Estimates, from a fitted model

ML-estimated band gap [eV]:
MnZnN2, 1.2
Eu₄O₄S₃, 1.8
La₁.₉₆Sr₀.₀₄CuO₄, 2.0
P3̄m1 Sr₁.₇₆₄F₂.₅₂₉I₀.₂₅Br₀.₇₅, 6.8
RbCuZr₀.₈Hf₀.₂S₃, 1.4
KTb9(Cd2Se9)2, 1.9
GaSb0.11As0.89, 1.1
CsGa₃N₆Sr₄, 2.3